Estimates for ideal, clean interfaces

1. Tc(10-10)/YF3(010): ML-r²SCAN+rVV10 (remark: this method failed a lab check: work of separation) work of separation 0.62 J/m²
2. FeAs2(010)/LiZnP(110): ML-r²SCAN+rVV10 work of separation 0.67 J/m²
3. NiAs(10-10)/Cr3C2(001): ML-r²SCAN+rVV10 work of separation 2.88 J/m²
4. W2C(111)/Sr3GeO(010): ML-r²SCAN+rVV10 (remark: this method failed a lab check: work of separation) work of separation 2.01 J/m²
5. Cr3C2(100)/CsPbCl3(110): ML-r²SCAN+rVV10 (remark: this method failed a lab check: work of separation) work of separation 1.31 J/m²
6. W2C(101)/DyH2(111): ML-r²SCAN+rVV10 work of separation 3.04 J/m²
7. Pm-3n V3Sb(110) on Fm-3m Co2MnGe(110): ML-r²SCAN+rVV10 work of separation 5.12 J/m²
8. Ba(110) bonded to C54-type TiSi2(111): ML-r²SCAN+rVV10 (remark: this method has passed no lab check, and failed one on pairs that react) work of separation 1.8 J/m²
9. 4H SiC(11-20)/CaMoO4(001): ML-r²SCAN+rVV10 work of separation 2.31 J/m²
10. NdTe(100)/Ta2C(01-11): ML-r²SCAN+rVV10 work of separation 1.76 J/m²
11. NbAu2(10-10)/Au(111): ML-r²SCAN+rVV10 work of separation 3.81 J/m²
12. BaO2(001)/Ba2CaWO6(110): ML-r²SCAN+rVV10 work of separation 0.63 J/m²
13. RuAl(100)/Ti2C(111): ML-r²SCAN+rVV10 work of separation 6.03 J/m²
14. CuAu(101) bonded to HfGeO4(001): ML-r²SCAN+rVV10 (remark: this method failed a lab check: a work of adhesion's change between two substrates) work of separation 0.75 J/m²
15. SrN2O6(100)/cubic ZnS(100): ML-r²SCAN+rVV10 work of separation 0.29 J/m²
16. BeTe(110)/RuGa2(111): ML-r²SCAN+rVV10 work of separation 0.82 J/m²
17. Cu2GeSe3(010)/NbRuSb(110): ML-r²SCAN+rVV10 work of separation 1.79 J/m²
18. Ni3S2(10-11)/AgGaS2(110): ML-r²SCAN+rVV10 (remark: this method failed a lab check: work of separation) work of separation 0.8 J/m²
19. CrB(111)/Na(110): ML-r²SCAN+rVV10 work of separation 1.49 J/m²
20. Fd-3m C(110) on I-42d CuBSe2(110): ML-r²SCAN+rVV10 work of separation 1.16 J/m²
21. NiGe(101)/TiN(100): ML-r²SCAN+rVV10 work of separation 1.95 J/m²
22. Pm-3m LaPb3(100) on P4/nmm Ba2OTe(001): ML-r²SCAN+rVV10 (remark: this method failed a lab check: work of separation) work of separation 0.77 J/m²
23. K(110) on KCl(001) (rock salt structure): ML-r²SCAN+rVV10 (remark: this method failed a lab check: a work of adhesion's change between two substrates) work of separation 0.21 J/m²
24. Cmcm YSi(010) on P-1 HfZrO4(110) [baddeleyite (110)]: ML-r²SCAN+rVV10 (remark: this method failed a lab check: work of separation) work of separation 1.39 J/m²